Learned estimates of DFT results.

With ML-HSE, we obtain for Ga3PO2Se [P1] an optical permittivity ε_opt of 5.67. With ML-r²SCAN, we obtain for BeMgS2 [Pmn21] an optical permittivity ε_opt of 4.40. With ML-HSE, we obtain for LaGaOSe2 [P4/nmm] an optical permittivity ε_opt of 6.75. With ML-PBEsol+U, we obtain for Y3GeO6 [P-1] an optical permittivity ε_opt of 4.10. With ML-r²SCAN, we obtain for SrHg2B6O12 [R-3] an optical permittivity ε_opt of 3.14. With ML-r²SCAN and r²SCAN+rVV10, we obtain for In2CeTe4 [P4/nnc] an optical permittivity ε_opt of 9.3. Calculations on Ru2Cu3Ba2O13 [P312] with ML-HSE yield an optical permittivity ε_opt of 7.85. Calculations on K9Rb3Be16O22 [P-1] with ML-HSE yield an optical permittivity ε_opt of 2.46.